Output of a DFT surrogate for possibly hypothetical materials (not first-principles results).

ML-r2SCAN+rVV10 with HSE06 band edges run on P6322 Ni3N(0001) on F-43m MgS(110), fit 2 (remark: this method failed a lab check) finished: barrier height ΦBn = 1.5 eV
ML-r2SCAN+rVV10 with HSE06 band edges run on ScSi(010) (Cmcm)/IrAs3(110) (Im-3), coincidence cell 3 (remark: this method failed a lab check) finished: barrier height ΦBn = 1.1 eV
ML-r2SCAN+rVV10 with HSE06 band edges run on TiGe2(111) (Fddd)/Li3Sb(100) (Fm-3m) (remark: this method failed a lab check) finished: barrier height ΦBn = 1.0 eV
ML-r2SCAN+rVV10 with HSE06 band edges run on PaN(111) (Fm-3m)/Mg2Ge(111) (Fm-3m) (remark: this method failed a lab check) finished: barrier height ΦBn = -0.1 eV
ML-r2SCAN+rVV10 with HSE06 band edges run on CuTe(001) (Pmmn)/CdSe(111)A (F-43m) (remark: this method failed a lab check) finished: barrier height ΦBn = 0.8 eV
ML-r2SCAN+rVV10 with HSE06 band edges run on P63/mmc PtSb(10-10) on P63/mmc InGaO3(0001) (remark: this method failed a lab check) finished: barrier height ΦBn = 0.0 eV
ML-r2SCAN+rVV10 with HSE06 band edges run on SrGa4(112) (I4/mmm)/Cu3AsS4(110) (Pmn2_1) (remark: this method failed a lab check) finished: barrier height ΦBn = 0.3 eV
ML-r2SCAN+rVV10 with HSE06 band edges run on P63/mmc Sr(10-11) on P42/mnm MgF2(110) (remark: this method failed a lab check) finished: barrier height ΦBn = 1.4 eV